Neural-network predictions for known or invented materials (not simulated directly):

Sr2HfMgGe4O12 (P-1) by ML-r2SCAN+U → estimated band gap 3.32 eV
tetragonal K2PtCl4(001)/orthorhombic Bi2GeO5(100) stack by ML-r2SCAN+rVV10 with HSE06 band edges → band offset VBM(K2PtCl4) − VBM(Bi2GeO5) 2.01 eV